Estimated by a model fitted to DFT

Q: What does ML-predicted r2SCAN+rVV10 give for Ti(0001)/La₂SiO₅(100) (X1 oxyorthosilicate type) (remark: this method failed a lab check: a work of adhesion's change between two substrates)?
A: The work of separation is 1.79 J/m².

Q: What does ML-predicted r2SCAN+rVV10 give for a film of C49 ZrSi₂(021) on cubic TmMg(100)?
A: The work of separation is 3.02 J/m².

Q: What does ML-predicted r2SCAN+rVV10 give for a film of rhombohedral HgIn(011̄2) on β-Ta₂N(101̄0)?
A: The work of separation is 2.2 J/m².

Task: estimate the ML-predicted r2SCAN+rVV10 result for Co(0001) on CoSi2(110) (fluorite structure) (remark: this method has passed no lab check, and failed one on pairs that react).
Answer: work of separation 4.3 J/m²

Q: What does ML-predicted r2SCAN+rVV10 give for a film of tetragonal Ba₄Sb₂O(001) on cubic Si(100)?
A: The work of separation is 1.24 J/m².

Q: What does ML-predicted r2SCAN+rVV10 give for C2/m TaAs2(20-1) on Fm-3m CdO(100) (remark: this method failed a lab check: work of separation)?
A: The work of separation is 0.99 J/m².

Task: estimate the ML-predicted r2SCAN+rVV10 result for a film of tetragonal Hf₃Te₂(001) on ZrSi2-type HfGe₂(021).
Answer: work of separation 0.47 J/m²

Task: estimate the ML-predicted r2SCAN+rVV10 result for a film of fluorite ThO₂(110) on tetragonal CuAlS₂(101).
Answer: work of separation 1.14 J/m²

Q: What does ML-predicted r2SCAN+rVV10 give for P-3m1 MgO2H2(0001) on P21 Te2O5(100)?
A: The work of separation is 0.49 J/m².

Task: estimate the ML-predicted r2SCAN+rVV10 result for a film of tetragonal Ta₂Si(101) on hexagonal GaN(101̄0) (remark: this method failed a lab check: work of separation).
Answer: work of separation 2.49 J/m²

Q: What does ML-predicted r2SCAN+rVV10 give for R-3m PdCoO2(01-12) on R-3m BaNiF6(11-20) (remark: this method failed a lab check: work of separation)?
A: The work of separation is 1.36 J/m².

Task: estimate the ML-predicted r2SCAN+rVV10 result for a film of CrB-type TaB(010) on P-AuBr(001) (remark: this method failed a lab check: work of separation).
Answer: work of separation 2 J/m²

Q: What does ML-predicted r2SCAN+rVV10 give for a film of tetragonal ZrH₂(101) on L12 ThRh₃(111)?
A: The work of separation is 2.88 J/m².

Task: estimate the ML-predicted r2SCAN+rVV10 result for Pm-3m LaPb3(111) on R-3m GaGeTe(0001) (remark: this method failed a lab check: work of separation).
Answer: work of separation 0.46 J/m²

Q: What does ML-predicted r2SCAN+rVV10 give for a film of tetragonal Nb₅Si₃(101) on TiO₂(101) [I4₁/amd] (remark: this method failed a lab check: work of separation)?
A: The work of separation is 2.27 J/m².

Q: What does ML-predicted r2SCAN+rVV10 give for a film of tetragonal Co₂B(101) on tetragonal NbP(001)?
A: The work of separation is 4.82 J/m².

Q: What does ML-predicted r2SCAN+rVV10 give for a film of α-Pa(101) on tetragonal CuInSe₂(110) (remark: this method failed a lab check: work of separation)?
A: The work of separation is 2.39 J/m².

Q: What does ML-predicted r2SCAN+rVV10 give for Fm-3m Rh(111) on Pm-3m TlBr(100) (remark: this method failed a lab check: work of separation)?
A: The work of separation is 0.83 J/m².

Q: What does ML-predicted r2SCAN+rVV10 give for a film of defect chalcopyrite ZnIn₂Te₄(100) on sulvanite-type Cu₃TaTe₄(100)?
A: The work of separation is 0.62 J/m².

Task: estimate the ML-predicted r2SCAN+rVV10 result for a film of hexagonal SrAg₅(101̄0) on tetragonal Sn(101).
Answer: work of separation 1.5 J/m²

Task: estimate the ML-predicted r2SCAN+rVV10 result for a film of orthorhombic InI(010) on cubic CdTe(110).
Answer: work of separation 0.25 J/m²

Task: estimate the ML-predicted r2SCAN+rVV10 result for Y(0001)/WO₂(100) (tugarinovite type) (remark: this method has passed no lab check, and failed one on pairs that react).
Answer: work of separation 2.82 J/m²

Q: What does ML-predicted r2SCAN+rVV10 give for a film of orthorhombic Sb₂Se₃(100) on perovskite CaSnO₃(001)?
A: The work of separation is 0.65 J/m².

Task: estimate the ML-predicted r2SCAN+rVV10 result for a film of rock-salt ThSe(100) on rhombohedral B₁₃C₂(011̄5).
Answer: work of separation 3.79 J/m²

Task: estimate the ML-predicted r2SCAN+rVV10 result for Mo(110)/TaSi₂(0001) (C40 type) (remark: this method has passed no lab check, and failed one on pairs that react).
Answer: work of separation 4.88 J/m²

Task: estimate the ML-predicted r2SCAN+rVV10 result for a film of α-Pt₂Si(112) on rhombohedral BaSiF₆(112̄0) (remark: this method failed a lab check: work of separation).
Answer: work of separation 0.28 J/m²

Task: estimate the ML-predicted r2SCAN+rVV10 result for P-4m2 AlGaAs2(112) [zincblende (110)] on I-42d CdSiAs2(110).
Answer: work of separation 1.62 J/m²

Q: What does ML-predicted r2SCAN+rVV10 give for a film of tetragonal La₂O₂Te(102) on orthorhombic BaH₂(100)?
A: The work of separation is 0.86 J/m².

Task: estimate the ML-predicted r2SCAN+rVV10 result for a film of cementite-type Cr₃C(001) on fcc Rh(111).
Answer: work of separation 5.97 J/m²

Q: What does ML-predicted r2SCAN+rVV10 give for a film of cubic HfB₁₂(110) on cubic K₂Se(110) (remark: this method failed a lab check: work of separation)?
A: The work of separation is 1.63 J/m².

Q: What does ML-predicted r2SCAN+rVV10 give for a film of B₂₇-TiB(001) on orthorhombic Co₂Si(001)?
A: The work of separation is 4.69 J/m².

Q: What does ML-predicted r2SCAN+rVV10 give for a film of tetragonal TiAl₃(001) on cubic BaSnO₃(100) (remark: this method failed a lab check: work of separation)?
A: The work of separation is 2.52 J/m².